Machine-learning estimates, not calculations

formula; symmetry; case; functional; migration barrier [eV]
zinc blende InP; F-43m; Au interstitial migration, +1 charge state; estimated r2SCAN; 0.67
ZrO2; P42/nmc; Mo migration by the interstitial mechanism, tetragonal, charge +2; ML-estimated r2SCAN; 2.24